Machine-learning estimates (not first-principles results).

ML-r²SCAN run on orthorhombic Al3Co2Fe3 (Immm) finished: formation energy = -0.3 eV per atom
ML-r²SCAN on a learned potential's paths run on orthorhombic CuTbSi2 (Cmcm), Si vacancy hopping, path: the easiest finished: migration barrier = 0.6 eV
ML-r²SCAN+rVV10 run on (001) monoclinic Ni6Al2Mg11Sr9 surface (C2/m) finished: work function = 2.9 eV
ML-HSE06 + spin-orbit coupling run on In0.375Ga0.625P0.125Sb0.875/Ga0.375Al0.625As0.75P0.25 heterostructure on a (001) In0.25Al0.75Sb substrate (remark: this method failed a lab check) finished: electron barrier from the first layer into the second = -0.1 eV
ML-r²SCAN run on hexagonal InHfPt2 (P63/mmc) finished: formation energy = -1.0 eV per atom
ML-r²SCAN+rVV10 run on orthorhombic In5AsP4 (Cmc21), temp. 300 K finished: isotopically pure lattice thermal conductivity = 36 W/(m K)
ML-r²SCAN+rVV10 run on orthorhombic Ir2TiZrSb2 (Pnnm) finished: bulk modulus = 168 GPa
ML-r²SCAN+rVV10 run on orthorhombic Ca2SbN3 (Cmc21) finished: bulk modulus = 99 GPa